Estimates for ideal, clean interfaces

{"compound": "C2/m TiO(201) on Pm-3m ScPd3(110)", "method": "ML-estimated r2SCAN+rVV10", "work of separation per unit area [J m⁻²]": 2.78}
{"compound": "Ti₃Se₄(112̄0) covered by ScNi₂(100)", "method": "ML-estimated r2SCAN+rVV10", "work of separation per unit area [J m⁻²]": 1.98}
{"compound": "CaS(100) covered by YGe₃(001)", "method": "ML-estimated r2SCAN+rVV10", "remark": "this method failed a lab check: work of separation", "work of separation per unit area [J m⁻²]": 0.65}
{"compound": "Er₂O₂Se(0001) covered by HfSe₃(101)", "method": "ML-estimated r2SCAN+rVV10", "work of separation per unit area [J m⁻²]": 0.46}
{"compound": "RuSb₂(110) covered by CoAl(110)", "method": "ML-estimated r2SCAN+rVV10", "remark": "this method failed a lab check: work of separation", "work of separation per unit area [J m⁻²]": 1.8}
{"compound": "Cu(110) covered by Mo₂N(001)", "method": "ML-estimated r2SCAN+rVV10", "work of separation per unit area [J m⁻²]": 2.92}
{"compound": "BP(111)B covered by Bi₂O₂Se(112)", "method": "ML-estimated r2SCAN+rVV10", "work of separation per unit area [J m⁻²]": 1.5}
{"compound": "Fm-3m Al(110) on P42/mnm CoF2(110)", "method": "ML-estimated r2SCAN+rVV10", "remark": "this method failed a lab check: work of separation", "work of separation per unit area [J m⁻²]": 1.13}
{"compound": "I41/amd Sn(101) on Pnma LaBO3(011)", "method": "ML-estimated r2SCAN+rVV10", "remark": "this method failed a lab check: work of separation", "work of separation per unit area [J m⁻²]": 0.47}
{"compound": "ZrRh₃(100) covered by SrGa₄(112)", "method": "ML-estimated r2SCAN+rVV10", "work of separation per unit area [J m⁻²]": 3.77}
{"compound": "monoclinic Ga₂O₃(100) covered by SrHBr(001)", "method": "ML-estimated r2SCAN+rVV10", "work of separation per unit area [J m⁻²]": 0.33}
{"compound": "film of Tl(0001) on TaN(101̄1) (ε-TaN type)", "method": "ML-estimated r2SCAN+rVV10", "remark": "this method has passed no lab check, and failed one on pairs that react", "interface separation energy [J m⁻²]": 1.39}
{"compound": "CrB₄(001) covered by PdCoO₂(011̄2)", "method": "ML-estimated r2SCAN+rVV10", "work of separation per unit area [J m⁻²]": 2.87}
{"compound": "Ti₃Al(101̄0) covered by TiSb₂(112)", "method": "ML-estimated r2SCAN+rVV10", "work of separation per unit area [J m⁻²]": 3.24}
{"compound": "PbSe(100) covered by NdTe(100)", "method": "ML-estimated r2SCAN+rVV10", "remark": "this method failed a lab check: work of separation", "work of separation per unit area [J m⁻²]": 0.95}
{"compound": "AuZn(100) covered by ZrH₂(112)", "method": "ML-estimated r2SCAN+rVV10", "work of separation per unit area [J m⁻²]": 2.21}